{"compound": "Mg7In", "space_group": "R-3m, rhombohedral", "method": "ML-DFT (r2SCAN)", "ρ0λ along the best axis [×10⁻¹⁶ Ω m²]": 10.7}
{"compound": "Hf8O7Se8S", "space_group": "R3, rhombohedral", "method": "ML-r2SCANh", "magnetic moment per atom [μB/atom]": 0.000}
{"compound": "Ti4GaC2Bi", "space_group": "P-6m2, hexagonal", "method": "ML-DFT (r2SCAN)", "remark": "probably metallic, and in good metals electrons carry most of the heat", "minimum lattice thermal conductivity κ_min [W/m-K]": 1.22}
{"compound": "Sc5Ir6Sn", "space_group": "Immm, orthorhombic", "method": "ML-DFT (r2SCAN)", "reflection dip wavelength λ_dip [nm]": 416}